Machine-learning estimates, not calculations

{"compound": "P63/mmc V2GaC(0001) on P63mc Ru7B3(0001)", "method": "ML-r²SCAN+rVV10", "work of separation [J/m²]": 6.03}
{"compound": "I4/m Ti5Se4(100) on Pnma Sr3SiO(100)", "method": "ML-r²SCAN+rVV10", "remark": "this method failed a lab check: work of separation", "work of separation [J/m²]": 0.65}
{"compound": "Fd-3m Bi2Sn2O7(110) on R-3m RbHoO2(10-14)", "method": "ML-r²SCAN+rVV10", "work of separation [J/m²]": 0.98}
{"compound": "P4/mbm YB4(100) on Pm-3m NbIr3(110)", "method": "ML-r²SCAN+rVV10", "work of separation [J/m²]": 4.36}